{"compound": "amorphous Si0.81Ta0.19O1.159N0.624", "method": "an ML model of a learned potential", "mass density (ρ) [g/cm^3]": 3.7}
{"compound": "amorphous As39Y34Ta27 oxynitride with 23% N", "method": "an ML model of a learned potential", "mass density (ρ) [g/cm^3]": 5.7}
{"compound": "amorphous Si44As56 (at.%)", "method": "an ML model of a learned potential", "mass density (ρ) [g/cm^3]": 3.9}
{"compound": "amorphous (SiO2)0.788(Sc2O3)0.139(Al2O3)0.055(Ta2O5)0.018", "method": "an ML model of a learned potential", "mass density (ρ) [g/cm^3]": 2.7}
{"compound": "amorphous Si65Al28Ti7 oxide", "method": "an ML model of a learned potential", "mass density (ρ) [g/cm^3]": 2.3}
{"compound": "amorphous Al52Sb37Sc11 oxide", "method": "an ML model of a learned potential", "mass density (ρ) [g/cm^3]": 3.9}
{"compound": "amorphous (SiO2)0.876(Al2O3)0.081(SrO)0.043", "method": "an ML model of a learned potential", "mass density (ρ) [g/cm^3]": 2.3}
{"compound": "amorphous Ge11Sb8Te81 (at.%)", "method": "an ML model of a learned potential", "mass density (ρ) [g/cm^3]": 5.7}
{"compound": "amorphous (TiO2)0.658(La2O3)0.188(Ta2O5)0.154", "method": "an ML model of a learned potential", "mass density (ρ) [g/cm^3]": 5.8}
{"compound": "amorphous As58Se32S10 (at.%)", "method": "an ML model of a learned potential", "mass density (ρ) [g/cm^3]": 4.1}
{"compound": "amorphous Sb28S44Si28", "method": "an ML model of a learned potential", "mass density (ρ) [g/cm^3]": 3.0}
{"compound": "amorphous Ge7Si5Te73Se15", "method": "an ML model of a learned potential", "mass density (ρ) [g/cm^3]": 5.2}
{"compound": "amorphous (Al2O3)0.419(SiO2)0.529(Sc2O3)0.051", "method": "an ML model of a learned potential", "mass density (ρ) [g/cm^3]": 2.7}
{"compound": "amorphous Ge50Si15Se35", "method": "an ML model of a learned potential", "mass density (ρ) [g/cm^3]": 4.3}
{"compound": "amorphous Ge16As22Se62 (at.%)", "method": "an ML model of a learned potential", "mass density (ρ) [g/cm^3]": 4.1}
{"compound": "amorphous Ge32Si17Sb14Se37", "method": "an ML model of a learned potential", "mass density (ρ) [g/cm^3]": 4.4}
{"compound": "amorphous Ge23Si13As11Sb42Se11 (at.%)", "method": "an ML model of a learned potential", "mass density (ρ) [g/cm^3]": 5.1}
{"compound": "amorphous Si0.58Y0.3Sc0.12O1.11N0.453", "method": "an ML model of a learned potential", "mass density (ρ) [g/cm^3]": 3.6}
{"compound": "amorphous Si0.6Ta0.33La0.07O1.629N0.334", "method": "an ML model of a learned potential", "mass density (ρ) [g/cm^3]": 4.4}
{"compound": "amorphous Si-Y-Ti-O (cation ratio Si:Y:Ti = 79:15:6)", "method": "an ML model of a learned potential", "mass density (ρ) [g/cm^3]": 2.6}
{"compound": "amorphous (SiO2)0.718(Y2O3)0.16(Al2O3)0.122", "method": "an ML model of a learned potential", "mass density (ρ) [g/cm^3]": 3.1}
{"compound": "amorphous Ga0.74Y0.2La0.06O0.814N0.458", "method": "an ML model of a learned potential", "mass density (ρ) [g/cm^3]": 4.8}
{"compound": "amorphous Ge9As17Sb25Se49 (at.%)", "method": "an ML model of a learned potential", "mass density (ρ) [g/cm^3]": 4.8}
{"compound": "amorphous Si0.87Sc0.13O0.968N0.645", "method": "an ML model of a learned potential", "mass density (ρ) [g/cm^3]": 2.8}